compound; space group; case; functional; remark; result
AgEuBSe₃; P2₁; -; ML-DFT-HSE06; -; high-frequency dielectric constant ε∞ 5.90
Cr₄AgSiTe₈; I4/mmm; -; ML-DFT-r2SCAN; without LO-TO splitting; highest phonon wavenumber at q = 0 (without LO–TO splitting) 302 cm^-1
TiY₃N₄; Cmmm; -; ML-DFT-r2SCAN; -; room-temperature resistivity 28.7 μΩ cm
Zr12Zn9Ga4Pd2Au5; P312; (0001) surface; ML-DFT-r2SCAN; -; work function 4.04 eV
LaN9; P-3m1; -; ML-r²SCAN+D4; -; formation energy per atom -0.12 eV atom⁻¹
InTi₄Si₃GeSe₃(0 1 1) slab; Pmm2; -; ML-DFT-r2SCAN; -; work function 4.56 eV
MoNi4 on α-Ga2O3(11-20); -; -; ML-r²SCAN with HSE06 band edges; this method failed a lab check; n-type barrier height 0.85 eV
NaK₂P; P6₃/mmc; point defect Li_Na, in the growth regime where the defect forms most readily; ML-r²SCAN+rVV10 with HSE06 band edges; further charges may be stable; E_form (EF at midgap) 0.10 eV
Al₀.₇₅Ga₀.₂₅N/Mg₀.₁₈₇₅Zn₀.₈₁₂₅O, strained to ZnO (101̄0); -; -; ML-HSE06 + SOC; this method failed a lab check; VBO (Al₀.₇₅Ga₀.₂₅N relative to Mg₀.₁₈₇₅Zn₀.₈₁₂₅O) -0.22 eV
amorphous Sn65In15Zn14Hf6 oxide; -; -; ML-r²SCAN+rVV10; a learned potential made the glass; Young modulus 124 GPa
Zr₅Ge₃/CdSe(0001) Schottky junction; -; -; ML-DFT-r2SCAN; -; interfacial energy per unit area (γ_int) -0.48 J m⁻²
MoV₂Se₆; C2/m; -; ML-r²SCAN+rVV10; -; shear modulus 23.6 GPa
La2MgAl2O7; P-421m; (201) surface; ML-DFT-r2SCAN; -; ionization potential 5.63 eV
C₁₃H₁₃FV₂OS; P1̄; -; ML-r²SCAN+rVV10; -; hole mass 20.4 m_0
Ti₇InN₈; Fm3̄m; -; ML-DFT-PBEsol; -; shear modulus 168 GPa
barium metaniobate (BaNb₂O₆); Pbam; -; ML-r²SCANh; -; static dielectric constant 67
NiInLa₂O₆; P2₁/c; -; ML-DFT-HSE06; -; high-frequency dielectric constant ε∞ 5.31
WTi in contact with a-SiO₂; -; -; ML-DFT-r2SCAN; "a learned potential made the glass; this method failed a lab check"; eWF 3.83 eV
phosphorus pentoxide (P₂O₅); P3̄m1; -; ML-DFT-r2SCAN; -; bulk modulus K 84 GPa
CoB(001)/InPO₄(011) stack; -; -; ML-r²SCAN+rVV10 with HSE06 band edges; this method failed a lab check; n-type barrier height 1.42 eV
Mg₅Hg₃As₄Br₄; P2/m; -; ML-r²SCAN+rVV10, averaged at 300 K; -; mean hole effective mass mh* 0.66 m_0
Au₃La₂; Fdd2; -; ML-DFT-r2SCAN; -; estimated band gap 0.00 eV
RhNa₂AgI₄; P2/m; -; ML-r²SCAN+rVV10; -; conduction-band effective mass 0.61 m_0
β-Al₁.₂₅Ga₀.₇₅O₃/β-Al₁.₅In₀.₂₅Ga₀.₂₅O₃, strained to β-Al₁.₅Ga₀.₅O₃ (001); -; -; an ML model of a dielectric-dependent hybrid + SOC; this method failed a lab check; CBO (β-Al₁.₅In₀.₂₅Ga₀.₂₅O₃ relative to β-Al₁.₂₅Ga₀.₇₅O₃) -0.35 eV
amorphous Te62Ti38 oxynitride with 37% N; -; -; an ML model of a learned potential; -; specific mass 4.70 g/cc
AuSn₄(010)/HoNiSb(100) stack; -; -; ML-r²SCAN+rVV10 with HSE06 band edges; "this method failed a lab check; 4f levels left out"; n-type barrier height 0.19 eV
CoGaMnBa₅O₁₀; P6₃mc; -; ML-DFT-HSE06; -; high-frequency dielectric constant ε∞ 4.13
a-Hf₀.₄₆Ti₀.₃₁La₀.₂₃O₀.₈₈₄N₀.₆₆₇; -; -; ML-r²SCAN with HSE06's shift; "a learned potential made the glass; this method failed a lab check"; estimated optical band gap (Tauc) 3.22 eV
a-B₃₆Se₆₄; -; -; ML-DFT-r2SCAN; a learned potential made the glass; DC dielectric constant 6.99
K2Co3Te4; Ibam; (100) surface; ML-RPBE; -; ΔE_O (RPBE) 1.19 eV
Ga₁₀InTl₃N₈O₇(1 0 2) slab; P4/nmm; -; ML-DFT-r2SCAN; -; surface energy 1.08 J m⁻²
MnCoSi/Si(111) Schottky junction; -; -; ML-DFT-r2SCAN; -; interfacial energy per unit area (γ_int) 2.31 J m⁻²